* BaAmO3 [C2/c], single Am ↔ Ba site swap, charge: 0: ML-DFT (r2SCAN) energy to exchange two nearby atoms 1.88 eV
* PbSn3Br8 [Pmm2]: ML-r²SCAN+rVV10 hole mass 1.04 m_e
* ordered Cs1.5Na1.5ScAs2O8 [P4_332]: ML-DFT (r2SCAN) bulk modulus 59 GPa
* CaUGa5IrAu2 [P4/mmm]: ML-DFT (r2SCAN) shear modulus 39.0 GPa
* MgCO3 [C2], (30-1)-oriented surface: ML-DFT (r2SCAN) ionization potential 6.90 eV
* non-crystalline Ge0.16As0.06S0.78: ML-hybrid DFT (HSE06) (remark: a learned potential made the glass) predicted gap without tail states 3.14 eV
* Li2SrMgAl2N4 [P-1], (100)-oriented surface: ML-DFT (r2SCAN) surface energy 1.18 J/m²
* R-3m NaHoS2(10-14) on I4/mmm Ca4P2O(001), fit 2: ML-r²SCAN+rVV10 (remark: this method failed a lab check) work of separation 0.79 J/m²